C6H9Br2IN2 in P-1 / ML-r2SCAN+rVV10 / mean electron mass: 4.4 m_e
Mn2Ni3Ge4Bi6O23 in No. 9 / ML-r2SCAN+U / mean electron mass: 5.6 m_e
Zn5Cd2Hg3Te10 in No. 111 / ML-r2SCAN+rVV10 / mean electron mass: 0.080 m_e
Sr5Y6ZrAl2O19 in No. 13 / ML-DFT (r2SCAN) / mean electron mass: 0.84 m_e
Cu3Al2W2O12 in Pn-3 / ML-r2SCAN+U / mean electron mass: 6.8 m_e
Ca2Zn2P3 in No. 12 / ML-r2SCAN+rVV10 / mean electron mass: 0.43 m_e
AgC2N3 in No. 152 / ML-r2SCAN+rVV10 / mean electron mass: 0.96 m_e
CaSb2O6Te in No. 15 / ML-r2SCAN+U / mean electron mass: 1.28 m_e